ML-r2SCAN predicts that MnRhNi2 in P4/mmm, No. 123 has an imaginary part of the dielectric function at 633 nm of 26.
ML-r2SCAN+rVV10 predicts that YCuAlP in P4/nmm, No. 129 has an imaginary part of the dielectric function at 633 nm of 11.
ML-r2SCAN gives Ca7MgSi4Ni2Ir in P-3m1 an imaginary part of the dielectric function at 633 nm of 13.
ML-r2SCAN gives Ca2Pd3CrP4 in P-4m2, No. 115 an imaginary part of the dielectric function at 633 nm of 12.
ML-r2SCAN+rVV10 gives La6BiP2Se3 in C2/m, No. 12 an imaginary part of the dielectric function at 633 nm of 3.
ML-r2SCAN predicts that LaVAsO in P4/nmm, No. 129 has an imaginary part of the dielectric function at 633 nm of 5.
ML-r2SCAN predicts that HfNbNi4 in Imma, No. 74 has an imaginary part of the dielectric function at 633 nm of 18.
ML-r2SCAN predicts that Y10ZnAg7Pd2 in P21/m, No. 11 has an imaginary part of the dielectric function at 633 nm of 8.
ML-r2SCAN predicts that BCo2Au2 in C2/m has an imaginary part of the dielectric function at 633 nm of 21.
ML-r2SCAN gives Mn2ZnFe9Co12 in Immm, No. 71 an imaginary part of the dielectric function at 633 nm of 23.
ML-r2SCAN predicts that EuNiGe in P63/mmc has an imaginary part of the dielectric function at 633 nm of 12.
ML-r2SCAN+rVV10 gives Ti2VO4 in C2, No. 5 an imaginary part of the dielectric function at 633 nm of 5.
ML-r2SCAN+U predicts that CrGa2O6 in P-31m, No. 162 has an imaginary part of the dielectric function at 633 nm of 5.
ML-r2SCAN gives BaTi4Sn3Pd5PtRh in Pm, No. 6 an imaginary part of the dielectric function at 633 nm of 22.
ML-r2SCAN+rVV10 gives VTe3 in Cmcm, No. 63 an imaginary part of the dielectric function at 633 nm of 18.
ML-r2SCAN gives Ba7SrSi16Ag28Rh in Pm an imaginary part of the dielectric function at 633 nm of 14.
ML-r2SCAN predicts that MnSi3 in P21/m, No. 11 has an imaginary part of the dielectric function at 633 nm of 15.
ML-r2SCAN predicts that Ca2Ag3CuMn4 in P-4m2, No. 115 has an imaginary part of the dielectric function at 633 nm of 12.
ML-r2SCAN predicts that La8Cu2Au in C2/m, No. 12 has an imaginary part of the dielectric function at 633 nm of 23.
ML-r2SCAN predicts that Mg2PdH2 in Immm has an imaginary part of the dielectric function at 633 nm of 5.
ML-r2SCAN gives BaPt5Ga3 in Cmcm, No. 63 an imaginary part of the dielectric function at 633 nm of 19.
ML-r2SCAN gives Y9SiNi4Ag9 in Pc, No. 7 an imaginary part of the dielectric function at 633 nm of 15.
ML-r2SCAN predicts that Cu2Ag2MoRu2 in I4/mmm, No. 139 has an imaginary part of the dielectric function at 633 nm of 37.
ML-r2SCAN predicts that TeSc3Pt4 in P4/mnc, No. 128 has an imaginary part of the dielectric function at 633 nm of 16.